## a-Se$_{83}$Si$_{11}$Ga$_6$
an ML model of a learned potential results
ρ$_{mass}$: 3.84 g/cm3

## amorphous Ge24Si9Se67
an ML model of a learned potential results
ρ$_{mass}$: 3.67 g/cm3

## a-Te$_{66}$As$_{34}$
an ML model of a learned potential results
ρ$_{mass}$: 5.52 g/cm3

## a-SiO$_2$-Y$_2$O$_3$-TiO$_2$ (molar ratio 59:28.2:12.8)
an ML model of a learned potential results
ρ$_{mass}$: 3.76 g/cm3

## a-Se$_{63}$As$_{25}$Te$_{12}$
an ML model of a learned potential results
ρ$_{mass}$: 4.45 g/cm3

## a-Se$_{66}$As$_{31}$Ga$_3$
an ML model of a learned potential results
ρ$_{mass}$: 4.27 g/cm3

## a-SiO$_2$-Ta$_2$O$_5$ (molar ratio 81.7:18.3)
an ML model of a learned potential results
ρ$_{mass}$: 3.67 g/cm3

## a-Se$_{45}$Ga$_{31}$Sb$_{24}$
an ML model of a learned potential results
ρ$_{mass}$: 5.08 g/cm3

## a-Al$_2$O$_3$-SiO$_2$-Y$_2$O$_3$ (molar ratio 41.3:41.3:17.5)
an ML model of a learned potential results
ρ$_{mass}$: 3.29 g/cm3

## a-Te$_{49}$Ga$_{35}$S$_{12}$Sb$_4$
an ML model of a learned potential results
ρ$_{mass}$: 4.98 g/cm3

## amorphous As19Se66S15
an ML model of a learned potential results
ρ$_{mass}$: 3.86 g/cm3

## a-Te$_{72}$Ge$_{14}$Ru$_{14}$
an ML model of a learned potential results
ρ$_{mass}$: 5.34 g/cm3

## a-S$_{65}$As$_{21}$Sb$_{14}$
an ML model of a learned potential results
ρ$_{mass}$: 3.27 g/cm3

## a-Si$_{0.42}$Al$_{0.42}$La$_{0.16}$O$_{1.51}$N$_{0.13}$
an ML model of a learned potential results
ρ$_{mass}$: 3.33 g/cm3

## a-Se$_{67}$Ga$_{19}$Si$_{14}$
an ML model of a learned potential results
ρ$_{mass}$: 3.88 g/cm3